According to an ML model of a dielectric-dependent hybrid + SOC, PbZrO3/K0.5Na0.5TaO3 on LaYO3(001) (remark: this method failed a lab check) has a band offset VBM(PbZrO3) − VBM(K0.5Na0.5TaO3) of 0.56 eV.
At the ML model of a dielectric-dependent hybrid + SOC level, the β-(AlxGa1−x)2O3 (x = 0.375)–β-(InxGa1−x)2O3 (x = 0.125) heterointerface grown on β-Al0.75Ga1.25O3(010) (remark: this method failed a lab check) shows a band offset VBM(β-Al0.75Ga1.25O3) − VBM(β-In0.25Ga1.75O3) of 0.02 eV.
According to an ML model of a dielectric-dependent hybrid + SOC, La0.5Bi0.5Al0.25Sc0.75O3/PbSnO3 on SrTiO3(001) (remark: this method failed a lab check) has a band offset VBM(La0.5Bi0.5Al0.25Sc0.75O3) − VBM(PbSnO3) of 0.30 eV.
According to an ML model of a dielectric-dependent hybrid + SOC, the β-AlGaO3–β-AlInxGa1−xO3 (x = 0.25) heterointerface grown on β-Al0.5In0.5GaO3(−201) (remark: this method failed a lab check) has a band offset VBM(β-AlGaO3) − VBM(β-AlIn0.25Ga0.75O3) of -0.05 eV.